Machine-learning estimates, not calculations

surrogate r²SCAN predicts that migration of the W interstitial in wurtzite BeO (charge state +3) has a migration barrier of 2.43 eV.
ML-estimated r²SCAN gives Va_Ir-mediated As_Ir diffusion in Ir a migration barrier of 1.95 eV.
ML-estimated HSE06 gives Mn migration by the vacancy mechanism in C [Fd-3m] (diamond-cubic, on C's site, paired with a vacancy of C, charge -2) a migration barrier of 6.71 eV.
ML-predicted r²SCAN gives migration of the B interstitial in Te1 Zn1 (charge state +3) a migration barrier of 0.77 eV.
ML-estimated HSE06 gives migration of the Si interstitial in bixbyite Y2O3 (charge state -2) a migration barrier of 1.58 eV.
ML-predicted r²SCAN predicts that Va_N-mediated P_N diffusion in N1 Ti1 has a migration barrier of 4.25 eV.
estimated r²SCAN predicts that Mn migration by the vacancy mechanism in YOF [R-3m] (rhombohedral, on Y's site, paired with a vacancy of Y, charge +1) has a migration barrier of 3.38 eV.
ML-r²SCAN gives Va_C-mediated S_C diffusion in 4H-SiC (charge state +1) a migration barrier of 4.25 eV.
surrogate r²SCAN gives migration of the Fe interstitial in corundum Al2O3 (charge state 0) a migration barrier of 2 eV.
estimated r²SCAN gives migration of the N interstitial in O1 Zn1 (charge state -1) a migration barrier of 1.54 eV.
ML-estimated HSE06 predicts that migration of the Ni interstitial in monoclinic HfO2 (charge state +1) has a migration barrier of 2.69 eV.
ML-estimated r²SCAN gives Hf migration by the vacancy mechanism in BAs [F-43m] (zinc-blende, on B's site, paired with a vacancy of B, charge -4) a migration barrier of 3.66 eV.
estimated HSE06 gives Fe migration by the interstitial mechanism in MgO [Fm-3m] (rock-salt, charge +3) a migration barrier of 0.94 eV.
estimated HSE06 gives Ta migration by the interstitial mechanism in Si3N4 [P63/m] (β-phase, charge 0) a migration barrier of 1.14 eV.
estimated r²SCAN gives Va_Si-mediated S_Si diffusion in orthorhombic NiSi a migration barrier of 1.55 eV.
estimated HSE06 predicts that Zr migration by the interstitial mechanism in CdTe [F-43m] (zinc-blende, charge 0) has a migration barrier of 1.11 eV.
ML-estimated HSE06 predicts that migration of the Zn interstitial in α-quartz SiO2 (charge state +1) has a migration barrier of 0.05 eV.
ML-estimated r²SCAN gives migration of the Zr interstitial in fluorite-type CaF2 (charge state +4) a migration barrier of 2.99 eV.
ML-estimated r²SCAN predicts that Va_C-mediated Y_C diffusion in rocksalt TiC has a migration barrier of 4.72 eV.
ML-estimated HSE06 gives migration of the Al interstitial in monoclinic ZrO2 (charge state +3) a migration barrier of 2.25 eV.
ML-r²SCAN predicts that migration of the W interstitial in Si (charge state +2) has a migration barrier of 1.74 eV.
ML-r²SCAN predicts that migration of the F interstitial in tetragonal SrTiO3 (charge state +1) has a migration barrier of 1.84 eV.
ML-r²SCAN predicts that Va_Ga-mediated Re_Ga diffusion in Ga1 N1 (charge state -2) has a migration barrier of 2.5 eV.
ML-r²SCAN gives Va_Ti-mediated Sc_Ti diffusion in C54 TiSi2 a migration barrier of 4 eV.
estimated HSE06 gives migration of the Ta interstitial in hexagonal La2O3 (charge state +1) a migration barrier of 1.37 eV.
ML-predicted r²SCAN predicts that migration of the As interstitial in zircon-type HfSiO4 (charge state +5) has a migration barrier of 1.4 eV.
surrogate HSE06 gives migration of the Ar interstitial in Al1 N1 (charge state 0) a migration barrier of 1.14 eV.
estimated HSE06 predicts that migration of the Y interstitial in orthorhombic Si2N2O (charge state +3) has a migration barrier of 1.3 eV.
ML-predicted r²SCAN gives Va_Ga-mediated W_Ga diffusion in Ga1 P1 (charge state -2) a migration barrier of 2.33 eV.
ML-HSE06 gives Va_O-mediated C_O diffusion in rutile GeO2 (charge state 0) a migration barrier of 2.9 eV.
ML-estimated r²SCAN gives migration of the Ge interstitial in zincblende BN (charge state +2) a migration barrier of 2.77 eV.
ML-estimated r²SCAN predicts that F migration by the vacancy mechanism in Ge [Fd-3m] (diamond-cubic, on Ge's site, paired with a vacancy of Ge, charge 0) has a migration barrier of 1.47 eV.